Machine-learning estimates, not calculations

- R-3m Ba3Nb2O8(0001) on R-3c InF3(0001): ML-r²SCAN+rVV10 work of separation 0.56 J/m²
- Zr5Si3(10-10)/tetrairon nitride (100): ML-r²SCAN+rVV10 work of separation 4.42 J/m²
- indium(I) bromide (110)/magnesium germanide (110): ML-r²SCAN+rVV10 work of separation 1.06 J/m²
- magnesium(10-11)/tetragonal yttrium disilicide (101): ML-r²SCAN+rVV10 work of separation 1.43 J/m²
- Ti5Si4(001)/potassium hexachloroplatinate (100): ML-r²SCAN+rVV10 (remark: this method failed a lab check: work of separation) work of separation 1.83 J/m²
- beryllium silicon nitride (010)/zinc germanium nitride (100): ML-r²SCAN+rVV10 work of separation 2.15 J/m²
- BST50(100) [perovskite (110)]/bismuth metasilicate (110): ML-r²SCAN+rVV10 work of separation 1.15 J/m²
- tantalum diarsenide (10-1)/Nb3B2(110): ML-r²SCAN+rVV10 work of separation 3.93 J/m²
- NbIr3(100)/Nb2AlC(0001): ML-r²SCAN+rVV10 work of separation 6.65 J/m²
- hexagonal molybdenum ditelluride (0001)/terbium arsenate (100): ML-r²SCAN+rVV10 work of separation 0.34 J/m²
- LaMg(110)/silica(100) [P41212]: ML-r²SCAN+rVV10 (remark: this method failed a lab check: work of separation) work of separation 3.09 J/m²
- indium(110)/Pd2Ge(10-10): ML-r²SCAN+rVV10 work of separation 2.46 J/m²
- ditantalum nitride (10-10)/niobium-tin(110): ML-r²SCAN+rVV10 work of separation 5.09 J/m²
- TaRu(110)/BaB2Se6(001): ML-r²SCAN+rVV10 (remark: this method failed a lab check: work of separation) work of separation 2.66 J/m²
- nickel disilicide (110)/barium hydride (011): ML-r²SCAN+rVV10 (remark: this method failed a lab check: work of separation) work of separation 0.97 J/m²
- AlGa3N4(010) [wurtzite (11-20)]/BiGaO3(010): ML-r²SCAN+rVV10 work of separation 1.13 J/m²
- Fm-3m Ni(110) on P4/mmm MnPd(001): ML-r²SCAN+rVV10 work of separation 4.29 J/m²
- trinickel phosphide (100)/LaCuO3(01-12): ML-r²SCAN+rVV10 work of separation 3.14 J/m²
- Ti8C5(01-15)/Y4C5(100): ML-r²SCAN+rVV10 work of separation 1.62 J/m²
- niobium triselenide (001)/PtAl(110): ML-r²SCAN+rVV10 work of separation 1.34 J/m²
- barium metaplumbate (110)/lanthanum yttrium oxide (110): ML-r²SCAN+rVV10 work of separation 2.69 J/m²
- protactinium(110)/KLaO2(0001): ML-r²SCAN+rVV10 (remark: this method failed a lab check: work of separation) work of separation 1.45 J/m²
- triiron aluminide (100)/Sr3Ti2O7(001): ML-r²SCAN+rVV10 (remark: this method failed a lab check: work of separation) work of separation 1.51 J/m²
- cubic tantalum nitride (100)/silicon disulfide (110): ML-r²SCAN+rVV10 (remark: this method failed a lab check: work of separation) work of separation 0.47 J/m²
- I-42d AgAlS2(103) on I-42m Cu2CdGeSe4(103): ML-r²SCAN+rVV10 work of separation 1.46 J/m²
- Cmmm Ta5B6(010) on P63mc AlN(11-20): ML-r²SCAN+rVV10 (remark: this method failed a lab check: work of separation) work of separation 2.77 J/m²
- CuPd(110) deposited on Sn-terminated zirconium tin carbide (0001) (211 MAX structure): ML-r²SCAN+rVV10 (remark: this method has passed no lab check, and failed one on pairs that react) work of separation 3.16 J/m²
- iron(110) deposited on B-terminated niobium diboride (0001) (aluminium diboride structure): ML-r²SCAN+rVV10 (remark: this method has passed no lab check, and failed one on pairs that react) work of separation 4.7 J/m²
- hexagonal niobium nitride (10-12)/cubic carbon(100): ML-r²SCAN+rVV10 (remark: this method failed a lab check: work of separation) work of separation 5.87 J/m²
- Fm-3m CaSe(100) on Fm-3m PbF2(111): ML-r²SCAN+rVV10 work of separation 0.69 J/m²
- YGe3(010)/lanthanum copper oxysulfide (102): ML-r²SCAN+rVV10 (remark: this method failed a lab check: work of separation) work of separation 1.65 J/m²
- indium(110)/V3Sn(100): ML-r²SCAN+rVV10 work of separation 2.14 J/m²